Machine-learning estimates, not calculations

With ML-HSE06, we obtain for the Li(Ga)-Ga(i) associate in beta-gallium oxide (C2/m) a binding energy (energy cost of separating the pair) for (Li(Ga)-Ga(i))^{••} from Li(Ga)′ + Ga(i)^{•••} of 3.26 eV.

With ML-predicted HSE06, we obtain for Ba on C's site next to interstitial Cu in 4H-SiC (P63mc) a binding energy (energy cost of separating the pair) for (Ba(C)-Cu(i))′ from Ba(C)′′ + Cu(i)^{•} of 1.7 eV.

Calculations on the F(O)-P(Hf) associate in ferroelectric orthorhombic hafnium oxide with estimated HSE06 yield a binding energy (energy cost of separating the pair) for (F(O)-P(Hf))′′′′′′ from F(O)′ + P(Hf)′′′ + 2 e⁻ of 1.75 eV.

With estimated HSE06, we obtain for Nb on Zn's site next to a vacancy of Zn in zinc-blende ZnSe (F-43m) a binding energy (energy cost of separating the pair) for (Nb(Zn)-V(Zn))^{•} from Nb(Zn)^{•} + V(Zn)^{×} of 0.29 eV.

Calculations on the Cd(In)-V(In) associate in bixbyite indium oxide (Ia-3) with estimated HSE06 yield a binding energy (energy cost of separating the pair) for n-type limit, E_F = E_c of -1.05 eV.

Calculations on the La(Sn)-Si(Sn) associate in tetragonal rutile tin dioxide with ML-HSE06 yield a binding energy (energy cost of separating the pair) for (La(Sn)-Si(Sn))^{••} from La(Sn)^{•} + Si(Sn)^{•} of 0.81 eV.

Calculations on the N(O)-Y(Cu) associate in cuprite cuprous oxide with ML-HSE06 yield a binding energy (energy cost of separating the pair) for neutral defects of 1.57 eV.

With ML-estimated HSE06, we obtain for the Sr(Hf)-Ti(Hf) associate in ordered Hf0.5Zr0.5O2 (Pc) (ordered mixed crystal) a binding energy (energy cost of separating the pair) for (Sr(Hf)-Ti(Hf))^{×} from Sr(Hf)^{×} + Ti(Hf)^{×} of 0.69 eV.